Provenance: each value below was estimated by a machine-learned model emulating the named method, and none was calculated or measured. Some random noise has been added.

Question: For La on Al's site next to interstitial Zr in theta-Al2O3 (C2/m), what is the binding energy (positive if bound) for neutral pair from neutral constituents in ML-predicted HSE? Answer: -0.1 eV.
Note on a film of Ti(0001) on HfC(001) (rock salt structure) with Mn at 8.4 atoms per nm² at the interface (remark: not checked against measurements): relaxed work of separation (cost per unit area of detaching the film, with the impurity on the more favourable face) with ML-predicted r²SCAN is about 3.9 J/m2.
Next is S on O's site next to interstitial Zr in ZrSiO4 (I41/amd), where ML-predicted HSE puts the E_bind (> 0 is attractive) for neutral defects at 0.8 eV.
Based on ML-predicted r2SCAN+rVV10, the work of adhesion (energy per area to part the interface into relaxed surfaces, leaving the impurity where the energy is lower) for Cu(111) deposited over C at an areal density of 11.7 nm^-2 on LaGaO3(100) (orthorhombic perovskite structure) (remark: this method failed a lab check: a work of adhesion's change between two substrates) is estimated at 1.29 J/m2.
System: a single Se atom replacing Ge sitting between the V3Si film and the Ge(110) surface (remark: an idealized interface); functional: ML-predicted r²SCAN; dopant segregation energy (positive if the dopant prefers the semiconductor interior to every interface site): about -2.6 eV.
Based on ML-predicted r²SCAN, the best-site segregation energy (interface minus semiconductor interior) for ScNi (relaxed from COD 1523178) on Si(001) with one Cu atom in an interstitial position at the interface (remark: an idealized interface) is estimated at about -2.6 eV.
We report the ML-predicted HSE binding energy of the complex (positive means attraction) for neutral defects for a B–F defect pair (BW–FS) in 2H-WS2 (P6_3/mmc, hexagonal) as about 2.5 eV.
At the ML-predicted r²SCAN level, the minimum segregation energy (interface minus semiconductor interior, at the most favourable site) for Ti at an interstitial site in the interfacial region of a-Nb2O5/Si(001) (remark: an idealized interface; a learned potential made the glass) is -1.29 eV.
For one Pd atom in an interstitial position at an interface site in the NbN (rock salt)/Si(001) stack (remark: an idealized interface), the segregation energy (dopant energy at the best interface site minus that inside the semiconductor) at the ML-predicted r²SCAN level of theory is about -0.5 eV.
The segregation energy (dopant energy at the best interface site minus that inside the semiconductor) for substitutional Sb at the interface of BaSi on Si(001) (remark: an idealized interface), according to ML-predicted r²SCAN, is -1.7 eV.
With the ML-predicted HSE functional, the incremental binding energy (separate cluster and interstitial minus the combined complex, all neutral) for the dopant-decorated vacancy Sn3V in diamond cubic Si (Fd-3m) after capturing Fe at an interstitial site works out to 1.9 eV.
Evaluating the work of separation (relaxed separated slabs minus the joined interface, per unit area, with the impurity on its preferred side) for the Ir(111)/KCl(001) (rock salt structure) junction incorporating an amount of H equivalent to 2/3 ML (remark: this method failed a lab check: a work of adhesion's change between two substrates) with ML-predicted r2SCAN+rVV10 gives 0.45 J/m2.
